Machine-learning estimates, not calculations

| Compound | Space group | Case | Functional | Result |
|---|---|---|---|---|
| 4H-SiC | P63mc | I atom occupying a Si site paired with Pt in place of one Si atom | surrogate HSE06 | reaction energy gain for I_Si(+2) + Pt_Si(0) → I_Si–Pt_Si(+2) 0.98 eV |
| h-BN | P63/mmc | complex of Sr in place of one B atom and a B atom at an interstitial site | ML-predicted HSE06 | Fermi-level-dependent binding energy at the conduction band's bottom 1.42 eV |
| wurtzite AlN | - | Ti on Al's site next to interstitial C | ML-HSE06 | binding energy of the neutral pair 1.65 eV |
| silicon | - | complex of substitutional Sb on the Si sublattice and Se on the Si site | ML-estimated HSE06 | energy released by the reaction Sb_Si(+1) + Se_Si(+1) → Sb_Si–Se_Si(+2) -0.23 eV |
| monoclinic ZrO2 | - | 1NN complex of substitutional Al on the Zr site with one Mn atom in an interstitial position | ML-HSE06 | binding energy (positive if they attract) (Fermi level at the host's own trapped hole's level) 0.99 eV |
| cuprite Cu2O | - | Re on Cu's site next to interstitial H | ML-HSE06 | binding energy of the pair in charge state 0 1.12 eV |
| zinc-blende GaSb | F-43m | Ta_Ga-Zn_Ga pair | ML-estimated HSE06 | stabilization energy of the pair in Ta_Ga(0) + Zn_Ga(-1) → Ta_Ga–Zn_Ga(-1) 0.01 eV |
| theta-Al2O3 | - | Cl on the O site paired with Sr at an Al site | ML-estimated HSE06 | fixed-charge binding energy (q = 0) 1.09 eV |